# Learned estimates of DFT results for materials that may not exist

With ML-r²SCAN+rVV10, we obtain for amorphous Si0.96Zr0.04OxNy (N/(N+O) = 0.2) (remark: a learned potential made the glass) a density of 2.53 g/cm³.

With ML-HSE06 + SOC, we obtain for Al0.875Ga0.125As/MgTe on Ge(110) (remark: this method failed a lab check) an electron barrier from the first layer into the second of -0.02 eV.

With ML-r2SCAN, we obtain for amorphous ZrO2-SiO2-P2O5 (43.2 mol% SiO2 and 13.6 mol% P2O5, balance ZrO2) (remark: a learned potential made the glass) a static dielectric constant of 8.2.

Calculations on rhombohedral Al2 Mg1 N2 (R-3m) with ML-r2SCAN yield a hole mass of 0.59 m_e.

With ML-r²SCAN+rVV10, we obtain for a (103)-oriented surface of tetragonal Se7 Ti4 (P-42m) a surface energy of 0.48 J/m².

With ML-r2SCAN, we obtain for orthorhombic Co4 N1 Zn2 (Cmmm) an energy of formation of 0.00 eV per atom.

Calculations on cubic Cd1 W31 (Fm-3m) with ML-r2SCAN yield a resistivity at 300 K of 8.4 μΩ cm.

Calculations on monoclinic Lu1 O6 Y2 (P2_1/c) with ML-r2SCAN yield a mean electron mass of 11.1 electron masses.

Calculations on the Pm-3m CsPbCl3 (110)/P-4m2 AlInAs2 (100) [zincblende (110)] heterointerface with ML-r²SCAN+rVV10 with HSE06 band edges yield a valence offset (film less substrate) of -0.81 eV.

With ML-r²SCAN and HSE06, we obtain for Zn(LaF4)F (C2/c) a static permittivity of 10.1.

With ML-r²SCAN+rVV10, we obtain for the Ni (001)–BaSO4 (001) interface (remark: this method failed a lab check) a work of separation of 0.63 J/m².

With ML-r²SCAN+rVV10 with HSE06 band edges, we obtain for Mo on Cu's site in Cu2BeSiTe4 (I-42m) (remark: further charges may be stable) a transition level above valence band (+1/0) of 0.31 eV.